Surrogate-model predictions

surrogate r²SCAN gives Fe_i migration in rutile O2Sn (space group No. 136) (doubly positive) a migration barrier of 0.55 eV. estimated r²SCAN gives S migration by the interstitial mechanism in GaSb (space group F-43m) (zinc-blende, charge 0) a migration barrier of 0.86 eV.